a-Ge–Sb–S (35 at.% Ge, 30 at.% Sb and 35 at.% S) was studied in ML-r²SCAN+rVV10 (remark: a learned potential made the glass), where its formation energy equals -0.05 eV/atom.
Within ML-r²SCAN+rVV10, BiLa3S6 (Pmn21) is found to have a mean lattice thermal conductivity with one isotope of each element at 300 K by the Boltzmann equation in r2SCAN of 1.41 W/(m K).